Approximate values from a learned model for known or invented materials (not first-principles results):

Q: What does ML-r²SCAN+rVV10 with HSE06 band edges give for ML ZrS₂ supported on PdBi₂ (remark: this method failed a lab check)?
A: The electron injection barrier is 0.28 eV.

Q: What does ML-r²SCAN give for LiBiBr₄ in P2/c?
A: The ΔEf is -1.10 eV per atom.

Q: What does ML-r²SCAN with HSE06 band edges give for Sn4As3 on AlSb(001) (remark: this method failed a lab check)?
A: The electron injection barrier is 0.92 eV.

Task: estimate the ML-r²SCAN result for Y3O4 in Pnma.
Answer: effective mass of holes 2.19 m_0